Within ML-r²SCAN+rVV10, WC-terminated ζ-Fe2N-structured W2C(110) covered by TiAl(101) (remark: this method failed a lab check) is found to have a work of separation of 4.4 J/m².

The (111) facet of H5NaSn2 (P21/c) was studied in ML-r²SCAN+rVV10, where its surface energy equals 0.3 J/m².

Within ML-r²SCAN+rVV10, Fddd TiGe2(010) on Pnma BaSi2O5(100), fit 2 (remark: this method failed a lab check) is found to have a work of separation of 0.3 J/m².

Within ML-r2SCAN, MoO6W (P-1) is found to have a static dielectric constant of 63.

Fe2K2O16Si5Sn (P1) was studied in ML-r²SCAN+U (remark: without LO-TO splitting), where its highest zone-center phonon equals 1131 cm⁻¹.

amorphous Ge23Sb22Sn26Te29 was studied in ML-r²SCAN with HSE06's shift (remark: a learned potential made the glass; this method failed a lab check), where its predicted Tauc gap equals 0.3 eV.

Within ML-r²SCAN+rVV10, amorphous W30Te30Se40 (remark: a learned potential made the glass) is found to have a density of 7.1 g/cm³.

amorphous Ge33S20Se47 was studied in ML-r²SCAN+D3 (remark: a learned potential made the glass), where its formation energy equals -0.2 eV/atom.

Within ML-r2SCAN, GeHo6Mg3Se14 (P3) is found to have a bulk modulus of 58 GPa.

Ga2O14Sm2V2W (P-1) was studied in ML-r2SCAN, where its hole mass equals 7 m_e.

The (010) surface of LaBiO3 (Pnma) (from the bulk band edges) was studied in ML-r2SCAN, where its ionization energy equals 4.6 eV.

Within ML-HSE06 + spin-orbit coupling, an AlSb/In0.0625Ga0.9375As0.3125Sb0.6875 heterostructure (substrate: GaSb(001)) (remark: this method failed a lab check) is found to have a hole barrier from the first layer into the second of -0.4 eV.

the InGaAs2(001)–ErS interface was studied in ML-r²SCAN with HSE06 band edges (remark: this method failed a lab check; 4f levels left out), where its electron barrier equals -0.1 eV.

Within ML-r2SCAN, non-crystalline Al0.73Si0.13Zr0.14O1.635 (remark: a learned potential made the glass) is found to have a static dielectric constant of 10.

The (Pa_O + O_Pa) defect complex in Ca2Cs3O6Pa (C2/m) (charge: 0) was studied in ML-r2SCAN, where its energy to exchange two nearby atoms equals 9.7 eV.

The (101) facet of PrSbTe (Pnma) was studied in ML-r2SCAN (remark: 4f levels left out), where its ionization energy equals 4.3 eV.